Machine-learning estimates (not first-principles results):

V3K2O8 fresnoite; ML-r²SCAN+U+rVV10; B0: 44 GPa
cubic Ni-Pt compound NiPt (#221), (110) surface; ML-DFT-r2SCAN; r²SCAN adsorption energy of H: -0.5 eV
monoclinic Ba-Zn-Sn compound Ba3Zn2Sn4 (#12); ML-DFT-r2SCAN; B0: 39 GPa
amorphous As25Ge9S66; ML-r²SCAN+rVV10 (remark: a learned potential made the glass); ΔEf: -0.1 eV atom⁻¹
a-Cu16La17Ni67; ML-DFT-r2SCAN (remark: a learned potential made the glass; the modulus is about 15% above a fully relaxed glass's); tensile modulus: 77 GPa
V(110)/KBr(110) stack; ML-r²SCAN+rVV10 (remark: this method failed a lab check); work of separation (WoS): 0.7 J/m2
melt-quenched amorphous Si0.56La0.38Ta0.06OxNy (N/(N+O) = 0.37); an ML model of a learned potential; ρ_mass: 4.8 g/cm3
Li5BiO5 (C2/m); ML-DFT-r2SCAN; valence-band hole effective mass: 2.2 mₑ
orthorhombic Sr-Pt-Au-Ga compound Sr2PtAuGa4 (#38); ML-DFT-r2SCAN; shear modulus μ: 29 GPa
trigonal sodium actinium telluride NaAcTe2 (#156), temperature: 300; ML-DFT-r2SCAN; r2SCAN-BTE orientationally averaged lattice thermal conductivity at room temperature in the isotopically pure limit: 1.6 W/mK
Cs3Hf4CO2 (R3m), (11-20) surface; ML-r²SCAN+rVV10; surface formation energy: 0.4 J/m2
triclinic nickel ruthenium oxide Ni37Ru2O40 (#2); ML-r²SCAN+U; B0: 208 GPa